Estimated by a model fitted to DFT

When I on the O sublattice in the first coordination shell of substitutional Zn on the La site in rhombohedral LaAlO3 is calculated with estimated HSE06, the binding energy (positive if they attract) (between neutral defects) is 6.07 eV.
We ran estimated HSE06 on interstitial Co paired with interstitial H at nearest-neighbour distance in anatase TiO2 [I41/amd] and found that its complex binding energy with E_F at the host's own trapped hole's level is -0.15 eV.
We ran ML-estimated HSE06 on Mg on B's site next to a vacancy of N in h-BN and found that its energy released by the reaction Mg_B(-1) + v_N(0) → Mg_B–v_N(-1) is 3.5 eV.
When Al at an In site paired with an O_P substitution in zinc-blende InP is calculated with surrogate HSE06, the pair binding energy (Al_In(0) + O_P(+1) → Al_In–O_P(+1)) is 0.28 eV.
When Be on Ga's site next to interstitial Cl in zinc-blende GaAs [F-43m] is calculated with ML-predicted HSE06, the binding energy (positive if they attract) (Be_Ga(-1) + Cl_i(0) → Be_Ga–Cl_i(-1)) is 0.45 eV.
When the Ca_Hf-Sr_Hf pair in Hf0.5Zr0.5O2 in hafnia's polar orthorhombic form, with Hf and Zr in alternate (001) planes is calculated with ML-HSE06, the binding energy (attraction positive) for Ca_Hf(-2) + Sr_Hf(-2) → Ca_Hf–Sr_Hf(-4) is -0.62 eV.
We ran estimated HSE06 on Mg on Hf's site next to interstitial Co in monoclinic HfO2 and found that its neutral complex dissociation energy is 6.05 eV.
When a C_La substitution next to a Hf atom occupying a La site in hexagonal La2O3 is calculated with ML-predicted HSE06, the fixed-charge binding energy for C_La(-5) + Hf_La(-1) → C_La–Hf_La(-6) is 0.74 eV.